Lu3Pb gate on SiO2
functional: ML-r2SCAN
remark: a learned potential made the glass; this method failed a lab check
effective work function: 3.49 eV

(010)-oriented Ba2GeSe4 surface (space group Ama2)
functional: ML-r2SCAN
ionization energy: 4.49 eV

PdGa/4H-SiC (000-1)
functional: ML-r2SCAN with HSE06 band edges
remark: this method failed a lab check
electron barrier: 1.76 eV

GaPd3 (space group Pmmn), Ga/Pd site exchange, charge: 0
functional: ML-r2SCAN
energy to exchange two nearby atoms: 1.17 eV

P21/c La2SiO5(10-1) on Fd-3m Ge(110)
functional: ML-r2SCAN+rVV10 with HSE06 band edges
valence offset (film less substrate): -3.73 eV

GaAsP (P content 18.75%)/In0.125Al0.3125Ga0.5625As heterostructure, coherently strained to (110)-oriented GaAs
functional: ML-HSE06+SOC
remark: this method failed a lab check
electron barrier from the first layer into the second: 0.13 eV

WN2 (space group Fd-3m), Nb on W's site
functional: ML-r2SCAN with HSE06 band edges
remark: further charges may be stable
transition level above valence band (0/-1): 0.30 eV

Na2Ag3Au3Se4 (space group P3121)
functional: ML-r2SCAN+rVV10
estimated band gap: 1.10 eV

La2CoNi (space group I41md)
functional: ML-r2SCAN
estimated band gap: 0.00 eV

(130)-oriented SrZn2Te3 surface (space group Immm)
functional: ML-r2SCAN+rVV10
ionization energy: 4.84 eV

Sr2Ag3Sb4Rh (space group Amm2), (211) surface
functional: ML-r2SCAN+rVV10
surface energy: 0.78 J/m²

melt-quenched amorphous MgSiAlOx (Mg:Si:Al = 47:33:20)
functional: an ML model of a learned potential
density: 2.71 g/cm³